Formula & Symmetry & Method & Result \\
\hline
trigonal Ba3Sn8P (barium tin phosphide) & P3m1 & ML-r²SCAN & interband ε2 at 0.5 eV 72 \\
trigonal Ta3NbSi3SbRu4 & P-3m1 & ML-r²SCAN & Fermi-level spin polarization 9 % \\
monoclinic Ag3PaBr6 (silver protactinium bromide) & P21/c & ML-r2SCAN+rVV10 shifted to the HSE06 gap & photon energy at which the direct absorption coefficient reaches 1 μm⁻¹ 1.7 eV \\
monoclinic BaCaPtO6 (barium calcium platinum oxide) & Cm & ML-r²SCAN & vibrational free energy at 50 K 59 meV per atom \\
orthorhombic V-Rh-Ir-Pd compound VRhIrPd & Pmmm & ML-r²SCAN & minimum plasma frequency 4.7 eV \\
monoclinic La4YTaO10 (lanthanum yttrium tantalum oxide) & P21/c & ML-r²SCAN & non-SOC r2SCAN band gap 4.2 eV \\
tetragonal La4CN5 & I4/m & ML-r²SCAN & tensile modulus 145 GPa \\
C7H10N6O8Se & P-1 & ML-r2SCAN+rVV10 shifted to the HSE06 gap & photon energy at which the direct absorption coefficient reaches 10 μm⁻¹ 3.6 eV \\